## mercuric telluride (HgTe) [#216], neutral Hg vacancy, mercury chemical potential at its upper limit
ML-r2SCAN results
change in total magnetization: 0.00 Bohr magnetons

## Fm-3m LaSb(100) on P42/mnm SnO2(100)
ML-r²SCAN+rVV10 results
shortest nearest-neighbor distance across the interface: 2.31 Å

## Al4CuS8Tl [#160]
ML-r²SCAN shifted to the HSE06 gap results
long-wavelength refractive-index anisotropy: 0.070

## Bi2CaPt [#63]
ML-r²SCAN+rVV10 results
absorptive part of the interband relative permittivity at 1 eV: 30.0

## O6PdTi2 [#15]
ML-r2SCAN results
estimated ∂E_g/∂(ln V): -1.85 eV

## alpha-magnesium nitride, Mg-site Nd, at the allowed chemical potentials that minimize its formation energy
ML-r²SCAN with HSE06 band edges results
remark: further charges may be stable
E_f(q = +1, E_F = E_VBM): -0.61 eV

## TiS3 (001) [P21/m] on HfO2 (001) [P42/nmc], lattice match 4
ML-r²SCAN+rVV10 results
shortest nearest-neighbor distance across the interface: 3.09 Å

## Mg3RhN [Cmcm], neutral N vacancy, N-rich
ML-r2SCAN results
energy of formation with atoms fixed at their unrelaxed positions: 2.75 eV

## Cr2SnAl [Immm]
ML-r2SCAN results
transverse acoustic velocity: 3.03 km s⁻¹

## MnZr2 [#71]
ML-r2SCAN results
electronic DOS g(E_F): 0.87 per eV per atom

## Br8Fe2In [#8]
ML-r²SCAN+rVV10 results
cohesive energy of the solid: 2.91 eV per atom

## Cl2N3ScZr3 [#156]
ML-r2SCAN results
volume per atom: 15.2 A^3/atom

## AuIn2Rh [#123]
ML-r2SCAN results
spectral position of the reflectivity minimum: 497 nm

## Lu4FeNiAgSn [Cmmm]
ML-r2SCAN results
ρ: 10.3 g/cc

## NaSr4SiS4 [P-42m], at 300 K
ML-r2SCAN results
median lifetime of heat-carrying phonons: 15.2 ps

## Fe4InPt5 [#123]
ML-r2SCAN results
volume per atom: 14.7 A^3/atom

## Al9As4CoIr3La5Li2 [#129]
ML-r2SCAN results
second-order elastic constant C11: 165 GPa

## chalcopyrite-ordered AsGa2Sb
ML-r²SCAN+rVV10 results
vibrational Helmholtz free energy at 298 K: -26 meV/atom

## Al3GaTa2 [#115]
ML-r2SCAN results
absorptive part of the interband relative permittivity at 0.75 eV: 26.1

## Ca2Co3Ge12Mn2Sc4 [#115]
ML-r2SCAN results
remark: probably metallic, and in good metals electrons carry most of the heat
minimum lattice thermal conductivity: 0.94 W/(m·K)

## Ba3SrHf2O8 [P-3m1]
ML-r2SCAN results
transverse acoustic velocity: 2.12 km s⁻¹

## InLa3N [#164]
ML-r²SCAN+rVV10 results
cohesive energy of the solid: 4.98 eV per atom

## AgMoO6Sb [#163]
ML-r²SCAN shifted to the HSE06 gap results
index of refraction at 589 nm for light polarized perpendicular to the c-axis: 3.00

## AlCaF6In2 [#148]
ML-r2SCAN results
second-order elastic constant C13: 28 GPa

## Au2Hf3Sn3Te8 [#65]
ML-r²SCAN+rVV10 results
ρ: 8.48 g/cc

## amorphous 81SiO2-11SnO2-8HfO2 (mol%)
ML-r²SCAN with HSE06's shift results
remark: a learned potential made the glass; this method failed a lab check
n(633 nm): 1.557

## NbCrN on GaN(10-10)
ML-r²SCAN with HSE06 band edges results
remark: this method failed a lab check
φ_Bp: 2.34 eV

## LiAlS2 [I-42d]
ML-r²SCAN+rVV10 and r²SCAN results
⟨ħω_LO⟩: 61.1 meV

## AlGe2P [Pmm2]
ML-HSE06+D3 results
estimated fundamental gap including spin–orbit effects: 0.94 eV

## Ba2SrAl6O12 [Cc]
ML-r2SCAN results
high-frequency edge of the phonon DOS: 972 cm^-1

## C16H10NiN12 [#12]
ML-r²SCAN+rVV10 results
second-order elastic constant C66: 8.4 GPa

## Cu2PdRh3 [#123]
ML-r2SCAN results
transverse acoustic velocity: 2.62 km s⁻¹